According to ML-r²SCAN+rVV10, a film of CuAl2(101) [I4/mcm] on MgTi2O5(023) [Cmcm] (remark: this method failed a lab check) has a work of separation of 1.02 J/m².

According to ML-r²SCAN+rVV10, a film of GaF3(0001) [R-3c] on LuTaO4(010) [P2/c] (remark: this method failed a lab check) has a work of separation of 1.34 J/m².

At the ML-r²SCAN+rVV10 level, a film of ScAs(100) [Fm-3m] on MnAs(10-10) [P6_3/mmc] (remark: this method failed a lab check) shows a work of separation of 0.88 J/m².

According to ML-r²SCAN+rVV10, a film of Nb2GaC(0001) [P6_3/mmc] on K2O(111) [Fm-3m] (remark: this method failed a lab check) has a work of separation of 0.47 J/m².

According to ML-r²SCAN+rVV10, Pm-3m KZnF3(100) on P21/m HfSe3(001) (remark: this method failed a lab check) has a work of separation of 0.39 J/m².

At the ML-r²SCAN+rVV10 level, a film of GaSb(110) [F-43m] on GdTaO4(001) [P2/c] (remark: this method failed a lab check) shows a work of separation of 0.45 J/m².

According to ML-r²SCAN+rVV10, a film of ScAl3(100) [Pm-3m] on MgAl2O4(111) [Fd-3m] (remark: this method failed a lab check) has a work of separation of 2.37 J/m².

At the ML-r²SCAN+rVV10 level, P6/mmm TaB2(0001) on R-3m B6P(10-11) (remark: this method failed a lab check) shows a work of separation of 4.95 J/m².

According to ML-r²SCAN+rVV10, F-43m ZnSe(100) on Pnma Sb2S3(100) (remark: this method failed a lab check) has a work of separation of 0.33 J/m².

According to ML-r²SCAN+rVV10, Fddd Ag2SO4(011) on P63/mmc WS2(0001) (remark: this method failed a lab check) has a work of separation of 0.46 J/m².

At the ML-r²SCAN+rVV10 level, a film of La2SiO5(100) [P2_1/c] on BaWO4(001) [I4_1/a] (remark: this method failed a lab check) shows a work of separation of 0.93 J/m².

According to ML-r²SCAN+rVV10, a film of Cu2ZnGeS4(110) [I-42m] on KHoS2(10-14) [R-3m] (remark: this method failed a lab check) has a work of separation of 0.57 J/m².

According to ML-r²SCAN+rVV10, a film of BaSe3(001) [P-42_1m] on NdN(100) [Fm-3m] (remark: this method failed a lab check) has a work of separation of 0.69 J/m².

At the ML-r²SCAN+rVV10 level, Fm-3m PtIn2(111) on Pn-3m SiC2N4(110) (remark: this method failed a lab check) shows a work of separation of 0.47 J/m².

At the ML-r²SCAN+rVV10 level, Fm-3m ZrO2(110) on Pna21 ZnCl2(010) (remark: this method failed a lab check) shows a work of separation of 1.04 J/m².

At the ML-r²SCAN+rVV10 level, a film of 4H SiC(10-10) on Pb2OClF(010) [Cmme] (remark: this method failed a lab check) shows a work of separation of 0.92 J/m².

At the ML-r²SCAN+rVV10 level, a film of Ir(100) [Fm-3m] on Ba4Sb2O(001) [I4/mmm] (remark: this method failed a lab check) shows a work of separation of 2.01 J/m².

According to ML-r²SCAN+rVV10, a film of K2PaF7(11-1) [C2/c] on NaAlF4(010) [Cmcm] (remark: this method failed a lab check) has a work of separation of 0.44 J/m².

At the ML-r²SCAN+rVV10 level, I41/amd Mo2N(001) on Fm-3m BaS(100) (remark: this method failed a lab check) shows a work of separation of 1.00 J/m².

At the ML-r²SCAN+rVV10 level, a film of GaF3(01-12) [R-3c] on LiTa3O8(010) [C2/c] (remark: this method failed a lab check) shows a work of separation of 1.49 J/m².

According to ML-r²SCAN+rVV10, a film of ZrW2(111) [Fd-3m] on InSe(0001) [P6_3/mmc] (remark: this method failed a lab check) has a work of separation of 2.35 J/m².

According to ML-r²SCAN+rVV10, I4/m Ti5Te4(100) on P-3m1 PtS2(0001) (remark: this method failed a lab check) has a work of separation of 0.33 J/m².

At the ML-r²SCAN+rVV10 level, a film of GeSe(100) [Pnma] on TiAlN2(001) [P4/mmm] [rock salt (100)] (remark: this method failed a lab check) shows a work of separation of 1.23 J/m².

At the ML-r²SCAN+rVV10 level, a film of PtSe2(0001) [P-3m1] on Nb2Se3(10-1) [P2_1/m], fit 2 (remark: this method failed a lab check) shows a work of separation of 0.32 J/m².